Crystal & Symmetry & System & Theory & Remark & Result \\
\hline
K$_{2}$In$_{2}$Sn$_{3}$Te$_{3}$S$_{5}$ & Fmm2, No. 42 & at T = 300 K & ML-r²SCAN+rVV10 & - & phonon thermal diffusivity D$_{ph}$ 0.4 mm²/s \\
Hf9Nb12Al10Au6 & Cmcm & - & ML-r2SCAN & - & imaginary part of the interband dielectric function at 1.5 eV 32 \\
Ti$_{2}$Fe$_{2}$Mg$_{2}$InAl & P$\bar{4}$m2, No. 115 & - & ML-r2SCAN & - & Curie–Weiss θ 306 K \\
As5PtGe & Cmmm & - & ML-r2SCAN & - & imaginary part of the interband dielectric function at 0.5 eV 46 \\
Tl3Ga3Si3BrO12 & P1 & - & ML-r2SCAN & - & predicted slope of E$_{g}$ versus the natural logarithm of volume 0.6 eV \\
Sr3Ga2(SO3)6 & R-3c & - & ML-r2SCAN & - & m$_{e}$* in the ab plane 1.4 mₑ \\
Li$_{7}$SbN$_{4}$ & P4$_{2}$/nmc, No. 137 & - & ML-r²SCAN shifted to the HSE06 gap & - & ideal solar conversion efficiency of a 0.5 micron thick PV cell without phonon-assisted absorption 2 % \\
glassy Se–S (57 at.% Se and 43 at.% S) & - & - & ML-r²SCAN+rVV10 & a learned potential made the glass & mean coordination 2 \\